A: CEuNd$_2$O$_6$Pt has an ML-estimated volume per atom of 14.7 Å³ per atom.

A: F$_2$ has an ML-estimated polycrystalline bulk modulus of 5.5 GPa.

A: ClCoO has an ML-estimated band gap of 2.71 electron volts.

A: GeI$_6$K$_2$ has an ML-estimated direct gap of 2.09 eV.

A: KNbCl6 has an ML-estimated band gap of 2.70 electron volts.

A: Cs$_{0.25}$Tl$_{0.75}$Au$_3$Se$_2$ has an ML-estimated band gap of 0.40 electron volts.

A: Fm-3m AuPd4 has an ML-estimated thermal expansion coefficient of 6.6 10⁻⁶/K.

A: Al$_2$La$_2$O$_7$Sr has an ML-estimated polycrystalline bulk modulus of 171 GPa.

A: Mo4Al20.3S0.7 has an ML-estimated Debye temperature Θ_D of 480 K.

A: As$_7$Ho$_2$Ni$_{12}$ has an ML-estimated highest phonon frequency of 290 cm⁻¹.

A: La$_3$MgNiO$_{14}$Ta$_3$ has an ML-estimated formation enthalpy of -3.53 eV/atom.

A: CZr$_3$ has an ML-estimated point of fusion of 2912 K.

A: LaCoSi2 has an ML-estimated Young's modulus of 156 GPa.

A: NaCo2H3S2O10 has an ML-estimated volume per atom of 10.3 Å³ per atom.

A: Cs$_4$Nd$_2$Se$_5$ has an ML-estimated polycrystalline bulk modulus of 16.6 GPa.

A: GeNi$_6$Sb$_2$ has an ML-estimated thermal conductivity of 3.89 W/(m K).